# Properties predicted by machine learning for real and hypothetical materials

amorphous Si0.516C0.269N0.215:H (7 at.% H, ρ = 2.580 g/cm³) | ML-r2SCAN+rVV10 (remark: a learned potential made the glass) | Young modulus: 209 GPa